amorphous Al60Sr26Si14 oxide | ML-r²SCAN (remark: a learned potential made the glass) | predicted bandgap energy with band tails included: 4.1 eV
melt-quenched amorphous Si₀.₈₄Ti₀.₁₆O₁.₆₆N₀.₂₂₆ | ML-r²SCAN (remark: a learned potential made the glass) | predicted bandgap energy with band tails included: 2.5 eV
melt-quenched amorphous (SiO₂)₀.₆₃(SrO)₀.₃₇ | ML-HSE06 (remark: a learned potential made the glass) | predicted bandgap energy with band tails included: 5.4 eV
melt-quenched amorphous Ge₃₀As₁₉S₅₁ (at.%) | ML-HSE06 (remark: a learned potential made the glass) | predicted band gap E_g excluding band-tail states: 2.4 eV
amorphous Si11As19S70 | ML-HSE06 (remark: a learned potential made the glass) | predicted band gap E_g excluding band-tail states: 3.1 eV
melt-quenched amorphous (SiO₂)₀.₆₃(Al₂O₃)₀.₂₈₈(Y₂O₃)₀.₀₈₂ | ML-HSE06 (remark: a learned potential made the glass) | predicted bandgap energy with band tails included: 5.7 eV
melt-quenched amorphous Si₀.₇La₀.₃O₀.₉₆₄N₀.₅₉₁ | ML-HSE06 (remark: a learned potential made the glass) | predicted bandgap energy with band tails included: 4.3 eV
amorphous Si44Sc32Al16Ti8 oxide | ML-HSE06 (remark: a learned potential made the glass) | predicted bandgap energy with band tails included: 4.8 eV
amorphous As23Si5Te72 | ML-r2SCAN+D3 (remark: a learned potential made the glass) | predicted band gap E_g excluding band-tail states: 1.0 eV
melt-quenched amorphous (SiO₂)₀.₄₉(SrO)₀.₃₂(MgO)₀.₁₉ | ML-HSE06 (remark: a learned potential made the glass) | predicted bandgap energy with band tails included: 5.4 eV
melt-quenched amorphous Ge₆Sb₁₅Te₆₅Se₁₄ (at.%) | ML-HSE06 (remark: a learned potential made the glass) | predicted band gap E_g excluding band-tail states: 1.2 eV
amorphous Si20Sb4Te76 | ML-r2SCAN+D3 (remark: a learned potential made the glass) | predicted band gap E_g excluding band-tail states: 1.2 eV
amorphous Mg49Si47Ti4 oxide | ML-r²SCAN (remark: a learned potential made the glass) | predicted bandgap energy with band tails included: 3.6 eV
melt-quenched amorphous Si₃₅Te₂₇Se₉S₂₉ (at.%) | ML-r2SCAN+D3 (remark: a learned potential made the glass) | predicted band gap E_g excluding band-tail states: 2.0 eV
melt-quenched amorphous (La₂O₃)₀.₃₁₆(SiO₂)₀.₅₆₆(TiO₂)₀.₁₁₈ | ML-r²SCAN (remark: a learned potential made the glass) | predicted bandgap energy with band tails included: 3.8 eV
melt-quenched amorphous Si₀.₅₃Al₀.₄₇O₁.₀₁₅N₀.₅ | ML-r²SCAN (remark: a learned potential made the glass) | predicted bandgap energy with band tails included: 3.5 eV
melt-quenched amorphous Ge₃₅Si₁₅Te₂₄Se₂₆ (at.%) | ML-r2SCAN+D3 (remark: a learned potential made the glass) | predicted band gap E_g excluding band-tail states: 1.3 eV
melt-quenched amorphous Si₀.₆₇Ta₀.₃₃O₁.₃₆₇N₀.₅₃₂ | ML-HSE06 (remark: a learned potential made the glass) | predicted bandgap energy with band tails included: 3.4 eV
a-Al$_2$O$_3$-La$_2$O$_3$-SiO$_2$ (molar ratio 39.7:32.8:27.6) | ML-HSE06 (remark: a learned potential made the glass) | predicted bandgap energy with band tails included: 5.4 eV
melt-quenched amorphous As₃₀Sb₁₃Te₁₅Se₄₂ (at.%) | ML-r2SCAN+D3 (remark: a learned potential made the glass) | predicted band gap E_g excluding band-tail states: 1.4 eV
melt-quenched amorphous Si₀.₈₇Y₀.₁₃O₁.₂₆₇N₀.₄₄₅ | ML-HSE06 (remark: a learned potential made the glass) | predicted bandgap energy with band tails included: 4.7 eV
amorphous As17Sb26Ga12Te26S19 | ML-HSE06 (remark: a learned potential made the glass) | predicted band gap E_g excluding band-tail states: 1.5 eV
melt-quenched amorphous Si₀.₄₉Mg₀.₃₅Zr₀.₁₆O₁.₁₈N₀.₃₁₄ | ML-HSE06 (remark: a learned potential made the glass) | predicted bandgap energy with band tails included: 4.1 eV
melt-quenched amorphous Si₀.₅₉La₀.₄₁O₁.₃₀₅N₀.₃₂₆ | ML-HSE06 (remark: a learned potential made the glass) | predicted bandgap energy with band tails included: 4.6 eV